Estimates for ideal, clean interfaces

ML-estimated r²SCAN+rVV10 run on LaPt2(100) [Fd-3m]/Bi2TeO6(110) [Cmce] (remark: this method failed a lab check: work of separation) finished: W_sep = 4.17 J/m2
ML-estimated r²SCAN+rVV10 run on P63/mmc YSF(10-10) on Pnma CsPbBr3(010) finished: W_sep = 0.44 J/m2
ML-estimated r²SCAN+rVV10 run on Pm-3m SrMg(100) on Cmcm Nb2B3(010) finished: W_sep = 2.39 J/m2
ML-estimated r²SCAN+rVV10 run on Y3Ge5(010) [Fdd2]/LiI(111) [Fm-3m] (remark: this method failed a lab check: work of separation) finished: W_sep = 0.56 J/m2
ML-estimated r²SCAN+rVV10 run on R-3m Bi(01-12) on P42/mnm IrO2(100) finished: W_sep = 1.58 J/m2
ML-estimated r²SCAN+rVV10 run on Ru(0001)/AlF3(10−10) stack (remark: this method failed a lab check: a work of adhesion's change between two substrates) finished: W_sep = 0.59 J/m2
ML-estimated r²SCAN+rVV10 run on Co(0001)/MgSiN2(100) stack (remark: this method failed its lab check) finished: W_sep = 2.37 J/m2
ML-estimated r²SCAN+rVV10 run on Co2FeAl(111) [Fm-3m]/Ti2AlN(0001) [P6_3/mmc] finished: W_sep = 4.96 J/m2
ML-estimated r²SCAN+rVV10 run on Pnma La2TiO5(001) on P-3m1 BaMg2As2(0001) finished: W_sep = 1.4 J/m2
ML-estimated r²SCAN+rVV10 run on Ba2OTe(001) [P4/nmm]/GaF3(01-12) [R-3c] finished: W_sep = 0.5 J/m2
ML-estimated r²SCAN+rVV10 run on CoSi2(111) [Fm-3m]/TaSb2(10-1) [C2/m] finished: W_sep = 1.46 J/m2
ML-estimated r²SCAN+rVV10 run on Nb3Se4(10-10) [P6_3/m]/YPt3(110) [Pm-3m] finished: W_sep = 2.31 J/m2
ML-estimated r²SCAN+rVV10 run on CoSi2(111) [Fm-3m]/AlTi4N3(0001) [P6_3/mmc] finished: W_sep = 4.52 J/m2
ML-estimated r²SCAN+rVV10 run on RbSmO2(10-14) [R-3m]/K2PdCl4(100) [P4/mmm] finished: W_sep = 0.58 J/m2
ML-estimated r²SCAN+rVV10 run on SrNb4O6(001) [P4/mmm]/NbGe2(10-10) [P6_222] finished: W_sep = 1.62 J/m2
ML-estimated r²SCAN+rVV10 run on ZrN(100) [Fm-3m]/Y6WO12(01-12) [R-3] (remark: this method failed a lab check: work of separation) finished: W_sep = 1.48 J/m2
ML-estimated r²SCAN+rVV10 run on CuTe(001) [Pmmn]/RbTbSe2(10-14) [R-3m] (remark: this method failed a lab check: work of separation) finished: W_sep = 0.31 J/m2
ML-estimated r²SCAN+rVV10 run on YSe(100) [Fm-3m]/SnO2(110) [P4_2/mnm] (remark: this method failed a lab check: work of separation) finished: W_sep = 2.57 J/m2
ML-estimated r²SCAN+rVV10 run on InNbO4(11-1) [P2/c]/BaS3(001) [P-42_1m] finished: W_sep = 0.68 J/m2
ML-estimated r²SCAN+rVV10 run on P63/mmc Be(10-10) on I4/mcm Nb5Ge3(110) finished: W_sep = 4.05 J/m2
ML-estimated r²SCAN+rVV10 run on Ru7B3(11-20) [P6_3mc]/Pb(111) [Fm-3m] finished: W_sep = 2.7 J/m2
ML-estimated r²SCAN+rVV10 run on Ti8C5(01-12) [R-3m]/LaMg2(100) [Fd-3m] finished: W_sep = 2.19 J/m2
ML-estimated r²SCAN+rVV10 run on Pb(001) on Ni2B(101) (CuAl2 structure) (remark: this method has passed no lab check, and failed one on pairs that react) finished: W_sep = 2.23 J/m2
ML-estimated r²SCAN+rVV10 run on Re(0001)/NaCl(110) stack (remark: this method failed a lab check: a work of adhesion's change between two substrates) finished: W_sep = 0.54 J/m2
ML-estimated r²SCAN+rVV10 run on V3Sn(111) [Pm-3n]/Rb2PbCl6(111) [Fm-3m] (remark: this method failed a lab check: work of separation) finished: W_sep = 2.62 J/m2
ML-estimated r²SCAN+rVV10 run on HoN(100) [Fm-3m]/BaGeF6(11-20) [R-3m] finished: W_sep = 0.8 J/m2
ML-estimated r²SCAN+rVV10 run on Cu3Sn(001) [Pmmn]/AlInN2(110) [Pmc2_1] [wurtzite (10-10)] (remark: this method failed a lab check: work of separation) finished: W_sep = 1.66 J/m2
ML-estimated r²SCAN+rVV10 run on Rb2S(111) [Fm-3m]/GaP(110) [F-43m] finished: W_sep = 0.29 J/m2
ML-estimated r²SCAN+rVV10 run on W(110) [Im-3m]/Hf(0001) [P6_3/mmc] finished: W_sep = 5.06 J/m2
ML-estimated r²SCAN+rVV10 run on CoSi(110) [P2_13]/NdRhO3(100) [Pnma] (remark: this method failed a lab check: work of separation) finished: W_sep = 2.82 J/m2
ML-estimated r²SCAN+rVV10 run on Os(0001) [P6_3/mmc]/LaPd3(110) [Pm-3m] finished: W_sep = 3.71 J/m2
ML-estimated r²SCAN+rVV10 run on Ti2GaN(0001) [P6_3/mmc]/TiPtGe(110) [F-43m] (remark: this method failed a lab check: work of separation) finished: W_sep = 4.4 J/m2